Approximate values: calculated results with some random noise added.

Q: What is the approximate DFT-r2SCAN E<sub>rel</sub> (Ge site, Si<sub>0.5</sub>Ge<sub>0.5</sub> interior, main interface site = 0) for tin substituted for germanium or silicon at the interface of Si<sub>0.5</sub>Ge<sub>0.5</sub> grown on Si(001) (1.69×10¹⁴ per cm²) (remark: the alloy is an ordered stand-in)? A: 0.1 eV.
Modelling the (N<sub>O</sub>–Vac<sub>O</sub>) defect complex in bixbyite In<sub>2</sub>O<sub>3</sub> with approximate DFT-HSE06, one finds that the metastable charge-state transition level (+2/+1) under the CBM is 1.57 eV.
The approximate r2SCAN+rVV10 value of the work of separation without relaxation for single-layer GaTe supported on RuAl(110) is 1.5 J m⁻².
The approximate DFT-HSE06 prediction for the charge-state transition level (-3/-4) referenced to the VBM of the (Ti<sub>Si</sub>–Vac<sub>Si</sub>) defect complex in 4H-SiC (remark: Ti_Si–v_Si(-4) may not be converged; Ti_Si–v_Si can rearrange into a lower defect) is 2.6 eV.
The approximate DFT-HSE06 functional places the binding energy (n-type limit, E<sub>F</sub> = E<sub>c</sub>, isolated defects minus complex) for the (Cl<sub>O</sub>–Ga<sub>Zr</sub>) defect complex in monoclinic ZrO<sub>2</sub> (P2<sub>1</sub>/c, #14) at 1.4 eV.
For a system consisting of the Mg-on-Al or Mg-on-Ga substitutional defect at the interface of Al<sub>0.5</sub>Ga<sub>0.5</sub>As on (001) GaAs (0.78×10¹⁴ per cm²), the approximate DFT-r2SCAN impurity segregation energy (interface minus bulk Al<sub>0.5</sub>Ga<sub>0.5</sub>As) is -0.09 eV.
At the approximate dielectric-dependent hybrid + SOC level, the valence-band offset (La<sub>0.5</sub>Y<sub>0.5</sub>Sc<sub>0.75</sub>In<sub>0.25</sub>O<sub>3</sub> minus BaSnO<sub>3</sub>) for a La<sub>0.5</sub>Y<sub>0.5</sub>Sc<sub>0.75</sub>In<sub>0.25</sub>O<sub>3</sub>/BaSnO<sub>3</sub> heterostructure on La<sub>0.5</sub>Y<sub>0.5</sub>Sc<sub>0.75</sub>In<sub>0.25</sub>O<sub>3</sub>(001) is 0.7 eV.
Entry for S on O's site next to interstitial Li in beta-Ga2O3 (C2/m): approximate DFT-r2SCAN binding energy ((S<sub>O</sub>-Li<sub>i</sub>)<sup>•••</sup> formed from S<sub>O</sub><sup>••</sup> + Li<sub>i</sub><sup>•</sup>, isolated defects minus complex) = about -0.75 eV.
